ML-DFT-r2SCAN gives HfAlIr6 (P4/mmm) an interband ε2 (0.5 eV) of 61.